{"formula": "Tl3Y2InS6", "sg": "C2/m", "xc": "ML-r2SCAN + spin-orbit coupling", "conduction-band spin splitting Δ_c [meV]": 0.0}
{"formula": "K7Na7Ca5Al14Si18", "sg": "P4mm", "xc": "ML-DFT (r2SCAN)", "ρ [g/cm³]": 2.15}